Predictions of a model fitted to DFT.

Ba2Y7Cu6RhS11 (space group P-4m2) was studied in ML-DFT (r2SCAN), where its αV/3 at room temperature equals 14.0 ppm/K.
Within ML-r²SCAN, quasi-harmonic to first order, CdCo4SnO8 (space group P2/c) is found to have a mean linear thermal expansion coefficient at room temperature from r2SCAN of 5.8 ppm/K.
Within ML-DFT (r2SCAN), Ge7PaN8 (space group Fm-3m) is found to have an αV/3 at room temperature of 9.5 ppm/K.
Sr5MnO6 (space group Pca2_1) was studied in ML-DFT (r2SCAN), where its αV/3 at room temperature equals 12.8 ppm/K.
Within ML-r²SCAN, quasi-harmonic to first order, Na2HgZnF6 (space group Fm-3m) is found to have a mean linear thermal expansion coefficient at room temperature from r2SCAN of 18.3 ppm/K.
LaFeC2 (space group P4_1) was studied in ML-r²SCAN, quasi-harmonic to first order, where its mean linear thermal expansion coefficient at room temperature from r2SCAN equals 7.4 ppm/K.
Pu3Al (space group P4mm) was studied in ML-r²SCAN, quasi-harmonic to first order, where its mean linear thermal expansion coefficient at room temperature from r2SCAN equals 14.6 ppm/K.
Within ML-DFT (r2SCAN), AuSi2 (space group Fm-3m) is found to have an αV/3 at room temperature of 12.1 ppm/K.
Within ML-r²SCAN, quasi-harmonic to first order, ZrSn2O6 (space group Cmmm) is found to have a mean linear thermal expansion coefficient at room temperature from r2SCAN of 3.3 ppm/K.
Within ML-DFT (r2SCAN), InFeN2 (space group Pmc2_1) is found to have an αV/3 at room temperature of 3.7 ppm/K.
Ga3Si (space group Pm-3m) was studied in ML-DFT (r2SCAN), where its αV/3 at room temperature equals 26.5 ppm/K.
Within ML-DFT (r2SCAN), Y2ZrIn3Fe2Cu4 (space group R3m) is found to have an αV/3 at room temperature of 13.3 ppm/K.
Mn3Cr9Fe26Si16 (space group Pm) was studied in ML-r²SCAN, quasi-harmonic to first order, where its mean linear thermal expansion coefficient at room temperature from r2SCAN equals 10.8 ppm/K.
Within ML-r²SCAN, quasi-harmonic to first order, MgPd3O6 (space group Cmcm) is found to have a mean linear thermal expansion coefficient at room temperature from r2SCAN of 7.1 ppm/K.
Within ML-r²SCAN, quasi-harmonic to first order, RuCo4Ir (space group P4/mmm) is found to have a mean linear thermal expansion coefficient at room temperature from r2SCAN of 8.6 ppm/K.
PrZr2GaSi2Ir3 (space group R-3m) was studied in ML-r²SCAN, quasi-harmonic to first order, where its mean linear thermal expansion coefficient at room temperature from r2SCAN equals 7.9 ppm/K.